Q: What does ML-hybrid DFT (HSE06) give for Mg2MnAs2SeS7 (P-4)?
A: The estimated E_gap is 2.63 eV.

Task: estimate the ML-hybrid DFT (HSE06) result for MnTaTe4 (P-3m1).
Answer: estimated E_gap 0.00 eV

Q: What does ML-DD-r2SCANH with spin-orbit coupling give for MnNp₃Ba₂P₂S₁₄ (I4₁/acd)?
A: The estimated E_gap is 2.04 eV.

Task: estimate the ML-hybrid DFT (HSE06) result for the niobium aluminum boride Nb₃AlB₄ (C2).
Answer: estimated E_gap 0.00 eV